To the reader: each result here is what a machine-learned model estimates the named functional would give, not a calculation or measurement. Some random noise has been added.

The short answer is that the estimated r2SCAN+rVV10 separation energy per unit area (after relaxation, impurity kept on the side that minimizes the energy) for La(111) on Hf-terminated HfB₂(0001) with 9.2e14 nitrogen atoms per square centimetre where the two meet (remark: this method has passed no lab check, and failed one on pairs that react) is about 3.27 J m⁻².
Applied to the N_i defect at an interface site in the WC (WC type)/Si(001) stack (remark: an idealized interface), estimated DFT-r2SCAN gives the dopant segregation energy as about -1.7 eV.
With the estimated DFT-HSE06 functional, the binding energy (neutral pair from neutral constituents, positive = bound) for the complex formed by a substitutional Ge impurity at the Zn site and an In vacancy (GeZn–VIn) in InGaZnO₄ (P2/m, an ordered alloy) works out to 4.07 eV.
What does estimated DFT-HSE06 give for the binding energy of the complex for neutral defects (isolated defects minus complex) of interstitial Hf next to interstitial Nb in zinc-blende SiGe (F-43m, an ordered alloy)? about 1.50 eV.
This section concerns the Na(110)/Ru-terminated RuSi(111) interface with 6.8 atoms/nm² of carbon (remark: not checked against measurements), whose work of separation after relaxation in estimated DFT-r2SCAN is 1.28 J m⁻².
The estimated DFT-HSE06 number for the binding energy Eb (neutral defects, positive = bound) of interstitial F next to interstitial vanadium in zinc-blende SiGe (F-43m, an ordered alloy) is about 1.15 eV.
Applied to the As-Br pair (As_La–Br_O) in A-lanthanum oxide, estimated DFT-HSE06 gives the binding energy (positive if they attract) (between neutral defects) as about -0.83 eV.
If you need the solute segregation energy (energy with the dopant at its preferred interface site less that with it in the semiconductor) for an interstitial zinc atom at the interface of amorphous Tm₀.₇Al₀.₃O₀.₉₁N₀.₃₉ on SiGe₃(001) (remark: an idealized interface; a learned potential made the glass), estimated DFT-r2SCAN gives -4.4 eV.
With estimated DFT-r2SCAN, the relaxed separation work for CuPd(110) bonded to tetragonal zirconia-structured HfO₂(101) with 3.3 carbon atoms per square nanometre in between (remark: not checked against measurements) is about 0.61 J m⁻².
For the bulk-to-interface transfer energy (dopant energy at the best interface site minus that in the semiconductor) of an interface between LaZn and Si(001) containing the manganese interstitial (remark: an idealized interface), estimated DFT-r2SCAN yields -1.72 eV.
Estimated segregation energy per atom (most stable interface position minus a position inside the semiconductor) for a single indium atom replacing Si at the junction of Zr₅Ge₃ (Mn5Si3 type) and SiGe(110) (remark: an idealized interface) (estimated DFT-r2SCAN): -1.21 eV.
Next is a Zr–S defect pair (Zr<sub>i</sub>–S<sub>Te</sub>) in CdTe (cadmium(II) telluride), where estimated DFT-HSE06 puts the binding energy (positive if bound) for neutral pair from neutral constituents at 0.49 eV.
In the case of the Ru(0001)/Y₂SiO₅(1̄11) junction incorporating 2.6 atoms/nm² of manganese (remark: this method failed a lab check: a work of adhesion's change between two substrates), the separation energy per unit area (after relaxation, impurity kept on the side that minimizes the energy) from estimated r2SCAN+rVV10 is about 1.7 J m⁻².
If estimated r2SCAN+rVV10 is used for Ru(0001) on Ta₂C(011̄2) with 3.3 atoms/nm² of fluorine between them (remark: this method has passed no lab check, and failed one on pairs that react), the resulting separation energy per unit area (after relaxation, impurity kept on the side that minimizes the energy) is about 3.1 J m⁻².
